{"compound": "Nb2Sb5CSe3(10-10) surface", "space_group": "P-6m2", "method": "ML-r2SCAN+D4", "surface energy [J/m2]": 0.6}
{"compound": "La2Co3Al9(110) surface", "space_group": "C2/c", "method": "ML-r²SCAN", "adsorption energy of H2O by r2SCAN [eV]": -0.7}
{"compound": "Fdd2 Y3Ge5(001) on P3221 CaIr2P2(10-10)", "method": "ML-r2SCAN+rVV10", "remark": "this method failed a lab check", "work of separation [J/m²]": 2.0}
{"compound": "CaF2(111) deposited on MgTe2O5(010)", "method": "ML-r2SCAN+rVV10", "remark": "this method failed a lab check", "work of separation [J/m²]": 0.6}
{"compound": "Ce6Mg23Sb", "space_group": "Fm-3m", "method": "ML-r²SCAN", "formation energy [eV/atom]": -0.2}
{"compound": "FeTe", "space_group": "I-4m2", "method": "ML-r²SCAN", "static dielectric constant": 13}
{"compound": "KBr(100) covered by Cu3Au(111)", "method": "ML-r2SCAN+rVV10 with HSE06 band edges", "remark": "this method failed a lab check", "electron barrier [eV]": 2.4}
{"compound": "Ba7MgTa32O88", "space_group": "P312", "method": "ML-HSE06", "estimated band gap [eV]": 5.0}
{"compound": "MgPdAgGe(100) surface", "space_group": "F-43m", "method": "ML-r²SCAN", "work function [eV]": 4.3}
{"compound": "Ag2HgSiSe3S", "space_group": "Cm", "system": "C in an interstitial position", "method": "an ML model of the study of a defect (r2SCAN+rVV10, against HSE06's band edges)", "remark": "further charges may be stable", "defect's formation energy in mid-gap, under the growth that favours it [eV]": 3.4}
{"compound": "ZnO(000-1)–Ni2Si interface", "method": "ML-r2SCAN with HSE06 band edges", "remark": "this method failed a lab check", "electron barrier [eV]": 0.1}
{"compound": "interface of Ca0.5Pb0.5TiO3 with Ba0.5Sr0.5TiO3 on BaGeO3(001)", "method": "an ML model of a dielectric-dependent hybrid + spin-orbit coupling", "remark": "this method failed a lab check", "electron barrier from the first layer into the second [eV]": -0.2}
{"compound": "WO3-TiO2-Nb2O5 glass (molar ratio 66:30.9:3.1)", "method": "ML-r2SCAN+rVV10", "remark": "a learned potential made the glass", "Young's modulus [GPa]": 48}
{"compound": "Sr2SnS4(100) deposited on Lu2O3(110)", "method": "ML-r2SCAN+rVV10", "remark": "this method failed a lab check", "work of separation [J/m²]": 0.9}
{"compound": "Mn5Ge2Te12", "space_group": "I41/amd", "method": "ML-r²SCAN", "estimated band gap [eV]": 0.0}
{"compound": "WSe2(0001) covered by ZrC(100)", "method": "ML-r2SCAN+rVV10 with HSE06 band edges", "remark": "this method failed a lab check", "electron barrier [eV]": 0.4}